Estimates for ideal, clean interfaces

Calculations on the CaAgAs(10-10)/SrMg2N2(0001) interface with ML-estimated r2SCAN+rVV10 yield a work of separation of 1.19 J m⁻².